Rough figures, taken from calculations and perturbed at random

We ran approximate HSE06 on a vacancy of Hf next to a vacancy of O in monoclinic HfO2 (P21/c) (remark: v_Hf(-4) may not be converged) and found that its pairing energy (Vac_Hf⁻⁴ + Vac_O⁺¹ → (Vac_Hf-Vac_O)⁻³, positive if bound) is 2.08 eV.